Estimates, from a fitted model

orthorhombic TlPPbSe₄ (No. 62) has an ML-estimated band gap that is 1.34 eV. CsTiBiO4 has an ML-estimated band gap that is 4.02 eV. Mg2Ge0.9P0.1 (Fm-3m) has an ML-estimated band gap that is 0.93 eV. cubic BPH₄NClO₄ (No. 198) has an ML-estimated band gap that is 6.40 eV. Ba₀.₁Sr₀.₉TiO₃ has an ML-estimated band gap that is 3.59 eV. Ta₄Bi₂TeO₁₆ has an ML-estimated band gap that is 2.98 eV. Cs₂DyCu₃Te₁.₆S₂.₄ has an ML-estimated band gap that is 1.68 eV. Sn₀.₆₁Ge₀.₃₉Bi₂Te₄ has an ML-estimated band gap that is 0.24 eV. AlLiS2 has an ML-estimated band gap that is 4.82 eV. Pb0.33Sn0.67Se has an ML-estimated band gap that is 0.20 eV. RbDyZnSe₃ has an ML-estimated band gap that is 2.71 eV. Ba3Zn2Ge4S2O11 has an ML-estimated band gap that is 3.84 eV.